Properties predicted by machine learning for known or invented materials

an ML model of a learned potential predicts that amorphous Se43Ta35Al22 oxide has a mass density (ρ) of 4.66 g cm⁻³.
ML-DFT-r2SCAN gives the Rh impurity in Al at T = 450 K a free energy change per solute atom on segregation from the bulk to grain boundaries of -0.52 eV.
ML-r²SCAN+rVV10 predicts that Mg2ZnSi3Se2S7 (Fdd2) has a K0 of 38.3 GPa.
ML-r²SCAN+U gives the bismuth lutetium chromium oxide BiLu₂CrO₆ (Cmcm) an effective mass (holes) of 4.3 m0.
ML-r²SCAN+D3 gives melt-quenched amorphous As₂₀Sb₇Se₄₃S₃₀ (at.%) (remark: a learned potential made the glass) an energy of formation (E_form) of -0.01 eV atom⁻¹.
ML-DFT-r2SCAN predicts that the strontium niobium aluminum oxide Sr₂NbAlO₆ (C2/m) (remark: without LO-TO splitting) has a top zone-centre optical mode of 855 cm-1.
ML-DFT-r2SCAN gives the (01-12) ordered Cs₀.₅Na₀.₅Mg₄SbTe₃ surface (P-3m1) a surface energy σ of 0.34 J m-2.
ML-DFT-r2SCAN predicts that Cs2Ga2O(BO3)2 (P21/c) (at 300 K) has a kL (no isotope scattering) of 0.90 W/(m·K).